## tetragonal K₂HAt (space group P4/nmm)
ML-r2SCAN results
formation energy: -0.91 eV atom⁻¹

## tetragonal Ti₂PdSb (space group P4/mmm)
ML-r2SCAN results
formation energy: -0.52 eV atom⁻¹

## monoclinic CsSnH (space group P2₁/m)
ML-r2SCAN+rVV10 results
formation energy: -0.27 eV atom⁻¹

## orthorhombic Zr₄TiSnO₁₂ (space group Pca2₁)
ML-r2SCAN results
formation energy: -3.35 eV atom⁻¹

## orthorhombic SrNiF₄ (space group Cmc2₁)
ML-r2SCAN+U results
formation energy: -3.26 eV atom⁻¹

## rhombohedral Rb₂Sr₈Te₉ (space group R-3m)
ML-r2SCAN results
formation energy: -1.90 eV atom⁻¹

## tetragonal PuNb₃FeSi₇ (space group P-4n2)
ML-r2SCAN results
formation energy: -0.50 eV atom⁻¹

## Cu3CaGeTc3O12 (space group C2/c)
ML-r2SCAN+U results
formation energy: -1.67 eV atom⁻¹

## orthorhombic BaPdGe₂ (space group Cmcm)
ML-r2SCAN+rVV10 results
formation energy: -0.67 eV atom⁻¹

## orthorhombic RbNaAu₂S₂ (space group Amm2)
ML-r2SCAN+rVV10 results
formation energy: -0.78 eV atom⁻¹

## CuHgNaSnSe4 (space group I-4)
ML-r2SCAN+rVV10 results
formation energy: -0.50 eV atom⁻¹

## orthorhombic NaFe₂O₂(BO₃) (space group Pbam)
ML-r2SCAN+U results
formation energy: -2.06 eV atom⁻¹

## triclinic Pd₅Ga (space group P1)
ML-r2SCAN results
formation energy: -0.32 eV atom⁻¹

## trigonal Hf₅ZrN₆ (space group P3m1)
ML-r2SCAN results
formation energy: -1.90 eV atom⁻¹

## monoclinic SrReN₃ (space group C2/c)
ML-r2SCAN results
formation energy: -0.65 eV atom⁻¹

## Ti2Sc (space group P-3m1)
ML-r2SCAN results
formation energy: 0.06 eV atom⁻¹